Approximate values from a learned model for real and hypothetical materials:

With an ML model of a dielectric-dependent hybrid+SOC, we obtain for La0.5Y0.5Al0.75Sc0.25O3/Sr0.5Pb0.5TiO3 on GdScO3(001) (remark: this method failed a lab check) an E$_v$(La$_{0.5}$Y$_{0.5}$Al$_{0.75}$Sc$_{0.25}$O$_3$) - E$_v$(Sr$_{0.5}$Pb$_{0.5}$TiO$_3$) of -1.09 eV.
With ML-r2SCAN+rVV10, we obtain for a neutral tellurium-site vacancy in CrGeAsTe (space group R3m) (at the Te-rich extreme) a formation enthalpy of 1.98 eV.
Calculations on the (001) AlGa$_2$Y$_2$ surface (space group Immm) with ML-r2SCAN meta-GGA yield an E$_{surf}$ of 1.11 J m-2.
With ML-HSE06+SOC, we obtain for the indium arsenide/In$_{0.25}$Al$_{0.375}$Ga$_{0.375}$As$_{0.25}$Sb$_{0.75}$ heterojunction (substrate: GaSb(001)) (remark: this method failed a lab check) an E$_v$(InAs) - E$_v$(In$_{0.25}$Al$_{0.375}$Ga$_{0.375}$As$_{0.25}$Sb$_{0.75}$) of -0.34 eV.
With ML-r2SCAN+rVV10, we obtain for amorphous Si$_{0.81}$Zr$_{0.1}$B$_{0.09}$O$_x$N$_y$ (N/(N+O) = 0.37) (remark: a learned potential made the glass) a Young's modulus of 119 GPa.
Calculations on the (100) Al$_8$NiSc$_2$ surface (space group P4/mmm) with ML-r2SCAN meta-GGA yield a vacuum work function of 4.38 eV.
Calculations on AlMnPm$_3$S$_7$ (space group P6$_3$) with ML-r2SCAN meta-GGA yield a bulk elastic modulus of 63 GPa.
With ML-r2SCAN+rVV10 with HSE06 band edges, we obtain for a titanium disilicide (111) [Fddd]/platinum(II) sulfide (101) Schottky contact (remark: this method failed a lab check) an n-type barrier height of 0.70 eV.
With ML-r2SCANh, we obtain for HgZnS2 (space group I-42d) a formation energy per atom of -0.63 eV/atom.
With ML-r2SCAN meta-GGA, we obtain for V$_2$CoAg$_2$Se$_6$ (space group C2/m) a bulk elastic modulus of 44.0 GPa.
Calculations on WThRbN$_4$ (space group P2$_1$) with ML-r2SCAN meta-GGA yield a conduction-band effective mass of 1.77 m_e.
With ML-r2SCAN+rVV10, we obtain for SnCu$_2$Ta$_2$Te (space group P$\bar{4}$m2) an elastic shear modulus of 59 GPa.
Calculations on InPd$_2$Ba (space group P6$_3$/mmc) with ML-r2SCAN meta-GGA yield a plasma frequency ω$_p$ of 4.80 eV.
With ML-r2SCAN meta-GGA, we obtain for a-SiO$_2$/(Tb,Y)O$_x$/a-HfO$_2$ (Tb:Y = 50:50 in the interlayer) (remark: a learned potential made the glass; this method failed a lab check; the HfO2 is largely crystalline) a ΔV$_T$ of -0.406 V.
With ML-r2SCAN+rVV10, we obtain for amorphous Ge$_{26}$S$_{17}$Sb$_{28}$Se$_{29}$ (remark: a learned potential made the glass) a density (d) of 4.79 g/cm3.
Calculations on chlorine replacing sulfur in RhAl$_3$S$_6$ (space group R3) with ML-r2SCAN with HSE06 band edges (remark: further charges may be stable) yield an E(+/0) - E$_{VBM}$ of 1.99 eV.
With ML-r2SCAN meta-GGA, we obtain for Al in Pt at 400 K a segregation free energy at grain boundaries (ΔF$_{seg}$) of -0.05 eV.
Calculations on Rh2Si (space group Pnma) with ML-r2SCAN meta-GGA yield a bulk elastic modulus of 244 GPa.
With ML-r2SCAN+rVV10 with HSE06 band edges, we obtain for a Pd$_3$S(001)/zinc telluride (110) Schottky contact (remark: this method failed a lab check) an n-type barrier height of 1.32 eV.
With ML-r2SCAN+U and HSE06, we obtain for RbAsH$_2$P$_2$O$_6$ (space group P$\bar{1}$) a total (electronic + ionic) dielectric constant of 5.81.
Calculations on CoGe(PO4)2 (space group P-1) with ML-r2SCAN+U and HSE06 yield an ε$_∞$ of 2.88.
Calculations on Ge/In0.1875Al0.6875Ga0.125P on Ge(110) with ML-HSE06+SOC (remark: this method failed a lab check) yield an E$_c$(In$_{0.1875}$Al$_{0.6875}$Ga$_{0.125}$P) - E$_c$(Ge) of 0.00 eV.
Calculations on the SnSb$_2$Te$_4$(0001)/TmNiSb(110) heterojunction with ML-r2SCAN+rVV10 with HSE06 band edges (remark: 4f levels left out) yield an E$_v$(SnSb$_2$Te$_4$) - E$_v$(TmNiSb) of -0.23 eV.
With ML-HSE06 hybrid DFT, we obtain for Zr$_2$Rb$_4$SeO$_8$ (space group Cccm) an estimated electronic band gap of 4.37 eV.
With ML-r2SCAN meta-GGA, we obtain for Fe$_2$Ge$_2$O$_7$ (space group Fd$\bar{3}$m) a total (electronic + ionic) dielectric constant of 29.6.
With ML-r2SCAN meta-GGA, we obtain for Ni$_3$SnIr$_2$ (space group R$\bar{3}$m) an estimated electronic band gap of 0.00 eV.
With an ML model of a dielectric-dependent hybrid+SOC, we obtain for the β-(Al$_{0.25}$Ga$_{0.75}$)$_2$O$_3$/β-(Al$_{0.75}$In$_{0.25}$)$_2$O$_3$ heterojunction (substrate: β-Al$_{1.25}$Ga$_{0.75}$O$_3$(010)) (remark: this method failed a lab check) an E$_c$(β-Al$_{1.5}$In$_{0.5}$O$_3$) - E$_c$(β-Al$_{0.5}$Ga$_{1.5}$O$_3$) of 0.22 eV.
With ML-r2SCAN+rVV10 with HSE06 band edges, we obtain for the argon(110)/strontium zinc oxide (101) heterojunction an E$_v$(Ar) - E$_v$(SrZnO$_2$) of -6.00 eV.
Calculations on ErNbN2 (space group R-3m) with ML-r2SCAN meta-GGA yield a plasma frequency ω$_p$ of 5.91 eV.
With ML-r2SCAN with HSE06 band edges, we obtain for AuCu$_3$ on gallium arsenide (100) (remark: this method failed a lab check) an n-type barrier height of 0.72 eV.
Calculations on Er2Be2GeO7 (space group P-421m) with ML-r2SCAN meta-GGA (remark: without LO-TO splitting) yield a highest-frequency Γ mode without LO–TO splitting of 981 cm⁻¹.
Calculations on NbTiO$_4$ (space group P2$_1$) with ML-r2SCAN meta-GGA yield an elastic shear modulus of 86 GPa.